In0.0625Ga0.9375As0.5625Sb0.4375–In0.3125Ga0.6875As0.875Sb0.125 heterointerface, (001) orientation, at the in-plane lattice constant of InP / ML-HSE06 + spin-orbit coupling (remark: this method failed a lab check) / ΔEc (second layer relative to the first layer): -0.33 eV
monoclinic Li2YPuS4 (P2/m) / ML-r2SCAN / electron effective mass: 9.6 mₑ
trigonal TaCo2O6 (P-31m) / ML-PBEsol / ΔEf: -1.77 eV/atom
Co(10-10)–ML arsenene interface / ML-r2SCAN+rVV10 with HSE06 band edges (remark: this method failed a lab check) / n-type Schottky barrier: 0.82 eV
tetragonal CaHgNi2F8 (I-4) / ML-r2SCAN / ΔEf: -2.56 eV/atom
rhombohedral Pr2CoCu2Ge2Au2 (R3m) / ML-r2SCAN (remark: 4f levels left out) / estimated bandgap energy: 0.00 eV
monoclinic PuAs2IO8 (C2/m) / ML-r2SCAN / effective hole mass: 8.2 mₑ
tetragonal Mg3Ag2Al (P4/mmm) / ML-PBEsol + spin-orbit coupling / resistivity ρ at 300 K: 6.9 micro-ohm cm
Ti4N5 (I4/m), (100) surface / ML-LDA / work function φ: 4.53 eV
triclinic Ac3La3Ga2Ni2S14 (P-1) / ML-r2SCAN+rVV10 / static dielectric constant ε0: 17.7
orthorhombic HfSb (Cmcm), (041)-oriented surface / ML-r2SCAN / work function φ: 4.31 eV
trigonal CdZnGaAsS2 (P3m1), S on the Cd site / ML-r2SCAN+rVV10 with HSE06 band edges (remark: further charges may be stable) / transition level ε(0/+) measured from the VBM: 0.28 eV